{"formula": "rhombohedral CaGe3", "sg": "R-3m", "case": "Ca_Ge–Ge_Ca double antisite, charge: 0", "xc": "ML-r2SCAN meta-GGA", "energy to exchange two nearby atoms [eV]": 1.78}
{"formula": "trigonal Ti4SiTe8", "sg": "P-3m1", "case": "neutral Si vacancy defect, Si-rich", "xc": "ML-r²SCAN+rVV10", "formation energy [eV]": -0.22}